Machine-learning estimates, not calculations

When YP(100) deposited on TiO(201) is calculated with surrogate r2SCAN+rVV10, the work of separation is 1.59 J m-2.
When Fm-3m ScSe(100) on Fm-3m NiSi2(111) is calculated with surrogate r2SCAN+rVV10, the work of separation is 1.66 J m-2.
When Fd-3m PrPt2(110) on R32 Ni3S2(10-11) is calculated with surrogate r2SCAN+rVV10, the work of separation is 2.1 J m-2.
We ran surrogate r2SCAN+rVV10 on Pd<sub>4</sub>S(100) deposited on MgMoN<sub>2</sub>(0001) (remark: this method failed a lab check: work of separation) and found that its work of separation is 2.99 J m-2.
We ran surrogate r2SCAN+rVV10 on Rh(001) on a Mo<sub>2</sub>B(101) (CuAl2 type) substrate (remark: this method has passed no lab check, and failed one on pairs that react) and found that its work of separation is 5.65 J m-2.
We ran surrogate r2SCAN+rVV10 on Pnma TiSi(001) on Fm-3m Cu(111) and found that its work of separation is 2.88 J m-2.
When CuAu(101) on a TaN-terminated Ta<sub>2</sub>N(11−21) (ε-Fe2N type) substrate is calculated with surrogate r2SCAN+rVV10 (remark: this method has passed no lab check, and failed one on pairs that react), the work of separation is 3.14 J m-2.
When Ni<sub>3</sub>Si(100) deposited on tetragonal ZrO<sub>2</sub>(100) is calculated with surrogate r2SCAN+rVV10 (remark: this method failed a lab check: work of separation), the work of separation is 1.82 J m-2.
We ran surrogate r2SCAN+rVV10 on Ni<sub>3</sub>Se<sub>2</sub>(01-12) deposited on Pt(111) and found that its work of separation is 2.08 J m-2.
We ran surrogate r2SCAN+rVV10 on Y<sub>2</sub>O<sub>3</sub>(110) deposited on In<sub>2</sub>O<sub>3</sub>(110) and found that its work of separation is 2.79 J m-2.
When I4/mmm SrGa4(103) on I41md NbAs(001) is calculated with surrogate r2SCAN+rVV10, the work of separation is 2.76 J m-2.
When P63/mmc MoSe2(0001) on Fm-3m CeO2(111) is calculated with surrogate r2SCAN+rVV10, the work of separation is 0.4 J m-2.
We ran surrogate r2SCAN+rVV10 on P63/mmc AlTi4N3(0001) on C2/m ZnV2O6(10-1) (remark: this method failed a lab check: work of separation) and found that its work of separation is 4.39 J m-2.
When CuGaS<sub>2</sub>(110) deposited on ZnTe(110) is calculated with surrogate r2SCAN+rVV10, the work of separation is 0.22 J m-2.
When Mo<sub>5</sub>Si<sub>3</sub>(110) deposited on Lu(0001) is calculated with surrogate r2SCAN+rVV10, the work of separation is 3.66 J m-2.
When W(110) on MgF2(100) (rutile structure) is calculated with surrogate r2SCAN+rVV10 (remark: this method failed a lab check: a work of adhesion's change between two substrates), the work of separation is 0.65 J m-2.
When InGaSb<sub>2</sub>(100) [zincblende (110)] deposited on ilmenite-type CaSnO<sub>3</sub>(10-14) is calculated with surrogate r2SCAN+rVV10, the work of separation is 0.71 J m-2.
We ran surrogate r2SCAN+rVV10 on Im-3m Li(100) on Pm-3n Cr3Si(100) and found that its work of separation is 2.11 J m-2.
We ran surrogate r2SCAN+rVV10 on RbTbSe<sub>2</sub>(0001) deposited on Ba<sub>2</sub>ZrS<sub>4</sub>(001) and found that its work of separation is 0.28 J m-2.
We ran surrogate r2SCAN+rVV10 on PdGe(111) deposited on Pd<sub>2</sub>Ge(10-10) and found that its work of separation is 2.87 J m-2.
When V<sub>2</sub>GaC(0001) deposited on fcc Co(111) is calculated with surrogate r2SCAN+rVV10, the work of separation is 5.45 J m-2.
When Pd(100) deposited on Zr<sub>2</sub>InN(10-10) is calculated with surrogate r2SCAN+rVV10, the work of separation is 3.32 J m-2.
When Fd-3m ScNi2(110) on Pm-3m CsPbBr3(110) is calculated with surrogate r2SCAN+rVV10 (remark: this method failed a lab check: work of separation), the work of separation is 1.34 J m-2.
When Pd(111) on Bi2O3(010) (bismite structure) is calculated with surrogate r2SCAN+rVV10 (remark: this method failed a lab check: a work of adhesion's change between two substrates), the work of separation is 1.03 J m-2.
We ran surrogate r2SCAN+rVV10 on SrHBr(001) deposited on cubic ZnS(100) and found that its work of separation is 0.22 J m-2.
We ran surrogate r2SCAN+rVV10 on Im-3m V(100) on Cmcm ZrSi(010) and found that its work of separation is 3.64 J m-2.
When FePt(001) deposited on ThTe(111) is calculated with surrogate r2SCAN+rVV10, the work of separation is 3.39 J m-2.
We ran surrogate r2SCAN+rVV10 on Cd(10-10) deposited on HfGe<sub>2</sub>(010) and found that its work of separation is 1.79 J m-2.
We ran surrogate r2SCAN+rVV10 on Pmn21 AgCd2GaS4(010) on P-3m1 La2O3(0001) and found that its work of separation is 0.92 J m-2.
When P-6m2 TaN(10-10) on P63/mmc Ti(10-10) is calculated with surrogate r2SCAN+rVV10, the work of separation is 4.19 J m-2.
We ran surrogate r2SCAN+rVV10 on Nb<sub>4</sub>N<sub>5</sub>(100) deposited on CaAgAs(10-10) (remark: this method failed a lab check: work of separation) and found that its work of separation is 2.18 J m-2.
We ran surrogate r2SCAN+rVV10 on NbB<sub>2</sub>(10-11) deposited on LiGa(111) and found that its work of separation is 1.63 J m-2.